Learned estimates of DFT results for known or invented materials

Crystal, Symmetry, Case, Theory, Remark, Acceptor ionization energy (0/-) [eV]
BaNi2Se4Sn, P3121, Ni_Ba defect, ML-r²SCAN with HSE06 band edges, further charges may be stable, 0.62
MgHgSeBr, Pmma, Mg vacancy, ML-HSE, further charges may be stable, 0.82